Crystal, Space group, Case, Theory, Remark, Result
trigonal Ca3CdO4, P-3m1, -, ML-r2SCAN, -, static k value 14.7
InGaAs (In fraction 0.5)–GaAs heterointerface on In0.3125Al0.6875As(001), -, -, ML-HSE06 + spin-orbit coupling, this method failed a lab check, VBO (first layer relative to the second layer) -0.04 eV
orthorhombic HgGaGeI, Pmma, interstitial H (H_i), "an ML model of the study of a defect (r²SCAN+rVV10, against HSE06's band edges)", further charges may be stable, "formation energy of the defect with the Fermi level at mid-gap, under growth conditions that favour it 1.31 eV"
CaGaAlSe4, P21, (102) surface, ML-r²SCAN+rVV10, -, specific surface energy 0.48 J/m²
rhombohedral Sc2Ti2N3, R-3m, -, ML-r2SCAN, -, B0 192 GPa
KNd2OsO6, P21/c, -, ML-r²SCAN and HSE06, -, high-frequency dielectric constant ε∞ 4.21
N3RuSe2, Immm, (150) surface, ML-r2SCAN, -, vacuum work function 4.83 eV
β-(Al0.125Ga0.875)2O3–β-Al0.75In0.5Ga0.75O3 heterointerface on β-Al1.25Ga0.75O3(001), -, -, an ML model of a dielectric-dependent hybrid + spin-orbit coupling, this method failed a lab check, CBO (second layer relative to the first layer) -0.28 eV